Predictions of a model fitted to DFT.

When TlZr₄Te₅ (space group P-6m2) is calculated with ML-r2SCAN, the incompressibility is 69 GPa.
When SrMnPt4RhAu (space group P4/mmm) is calculated with ML-r2SCAN, the incompressibility is 150 GPa.
We ran ML-r2SCAN on Zr₁₂TiCuSi₄ (space group P-62m) and found that its incompressibility is 119 GPa.
When Mn2NbS6 (space group C2/m) is calculated with ML-r2SCAN+U, the incompressibility is 30.1 GPa.
When GeMo₈N₇ (space group Pnnm) is calculated with ML-r2SCAN, the incompressibility is 318 GPa.
When Hg₃InS₄ (space group I-42m) is calculated with ML-PBEsol, the incompressibility is 56 GPa.
We ran ML-r2SCAN on MgHf₂Mo (space group P4/mmm) and found that its incompressibility is 96 GPa.
We ran ML-r2SCAN on Ba₂PdSi₃ (space group Fmmm) and found that its incompressibility is 61 GPa.